Estimates, from a fitted model

# ML-estimated band gap [eV]; ML-estimated room-temperature thermal conductivity [W/(cm K)]; ML-estimated volume per atom [Å³]; ML-estimated melting point [K]; ML-estimated highest Γ-point phonon frequency [cm⁻¹]
BaGdAg0.5Cu0.5Se3: 1.94 0.0087 26.3 1492 195
P4AsTe8: 1.01 0.0104 29.3 628 411
Ca1.38Ba0.62CoO4: 1.13 0.0232 13.65 1563 738
Mg2ZnO2Cl2: 5.33 0.0368 14.34 1437 621
Zn0.8Ca0.2O: 3.50 0.067 12.74 1931 603
Ca9As5O18: 4.66 0.0306 14.44 1670 798
BaCoEu2O5: 2.29 0.0311 14.16 1916 632
Sc2Te4Pt: 0.25 0.0139 26.9 1476 232
SbV3.2Ni0.8S8: 0.33 0.0153 17.78 1220 425
Ca2GeS3.4Se0.6: 2.76 0.0147 24.3 1411 418
Gd12GeO20: 5.59 0.0259 14.74 2306 678
Sn2.96Cu0.04PO5Cl: 3.24 0.0145 18.32 874 1019
CdTe0.97O0.03: 1.34 0.0270 32.8 1258 209
Na2Sn2S5: 2.19 0.0120 23.5 899 361
CaBe5Sb4: 0.40 0.062 19.42 1408 485
ZnTeO4: 3.30 0.107 11.24 1333 803
La1.56Bi0.44S3: 1.60 0.0082 24.6 1719 319
Ge0.3Ti0.7O2: 3.15 0.055 10.39 1793 853
Tb4Zn3MoO12: 2.87 0.0217 12.50 1766 747
C0.99TeIn0.01: 1.45 0.054 23.9 795 879
PS4Hg3Cl: 2.64 0.00482 23.8 797 562
KTbO4: 3.89 0.0190 15.14 1162 835
Pr4AsClO8: 4.39 0.0170 15.97 1974 796
Ba2FeAsO6: 2.20 0.0356 13.91 1663 809
K2Ba3B6O13: 5.21 0.0203 14.12 1260 1463
HgHo2Se4: 1.30 0.0123 27.3 1609 221
Na3Fe2Sb0.9V0.1O6: 2.10 0.0265 11.32 1433 643
Rb0.15K0.85CuSnSe3: 1.26 0.0063 27.6 896 254
La3Lu0.9Er0.1Se6: 1.30 0.0090 26.6 1850 215
Ba2GdSbSe6: 1.42 0.0055 29.6 1349 237
AlAs0.97Sb0.03: 2.07 0.384 22.9 1847 376
Li3ReHO4: 3.05 0.0247 10.68 1077 1634